Rough figures, taken from calculations and perturbed at random

The Mg-P pair (Mg$_{\mathrm{Si}}$–P$_{\mathrm{Si}}$) in 4H-silicon carbide was studied in approximate hybrid DFT (HSE06), where its binding energy for neutral pair from neutral constituents (positive if bound) equals 2.91 eV.
C on Si's site next to Mg on Si's site in α-quartz SiO2 (space group P3221) was studied in approximate hybrid DFT (HSE06) (remark: C_Si–Mg_Si(+2) can rearrange into a lower defect; the host may rearrange around C_Si–Mg_Si(+2); C_Si–Mg_Si can rearrange into a lower defect; the host may rearrange around Mg_Si(+1); a lower state of Mg_Si(+1) may be missing), where its binding energy for (C$_{\mathrm{Si}}$-Mg$_{\mathrm{Si}}$)$^{2+}$ from C$_{\mathrm{Si}}^{+}$ + Mg$_{\mathrm{Si}}^{+}$ (positive if bound) equals 0.81 eV.